Surrogate-model predictions

ML-estimated HSE06 run on zinc-blende GaAs, nearest-neighbour pair of substitutional Mo on the Ga site and N at a site normally held by As finished: neutral complex dissociation energy = 0.45 eV
ML-predicted HSE06 run on monoclinic HfO2, complex of As on the O site and Sc at a Hf site finished: binding energy with the Fermi level at the host's own trapped hole's level = 1.64 eV
ML-predicted HSE06 run on beta-Ga2O3, lithium at a gallium site next to a Si_O substitution finished: binding energy of the pair in charge state +4 = 6.91 eV
ML-HSE06 run on diamond cubic Si in Fd-3m, S on Si's site next to interstitial Ni finished: charge-conserving binding energy for S_Si(+1) + Ni_i(0) → S_Si–Ni_i(+1) = 0.2 eV
ML-estimated HSE06 run on wurtzite GaN in P63mc, Sc on the Ga sublattice next to Zr at a site normally held by Ga finished: binding energy at E_F = mid-gap = 0.09 eV
ML-estimated HSE06 run on 4H-SiC, one F atom in an interstitial position adjacent to Fe substituting for C finished: neutral binding energy = 2.88 eV
ML-predicted HSE06 run on bixbyite Y2O3, single O interstitial in the first coordination shell of C occupying one Y site finished: pair binding energy (C_Y(-1) + O_i(-2) → C_Y–O_i(-3)) = 0.26 eV
surrogate HSE06 run on zinc-blende SiGe, N_Si-Ni_i complex, an ordered alloy finished: energy lowering upon pairing, N_Si(-1) + Ni_i(0) → N_Si–Ni_i(-1) = 0.77 eV
ML-HSE06 run on HfSiO4 in I41/amd, Nb_Hf-Ti_Si complex finished: binding energy of the neutral pair = 0.27 eV
ML-predicted HSE06 run on zinc-blende InP, Ga_P-N_P complex finished: neutral-state association energy = 0.38 eV
estimated HSE06 run on zircon, ZrSiO4, nearest-neighbour pair of interstitial H and a single Cu interstitial finished: fixed-charge binding energy (q = -2) = 0.15 eV
surrogate HSE06 run on zinc-blende ZnSe, substitutional Ge on the Zn site and the H_i defect on neighbouring sites finished: energy gain upon Ge_Zn(+2) + H_i(+1) → Ge_Zn–H_i(+3) = -0.72 eV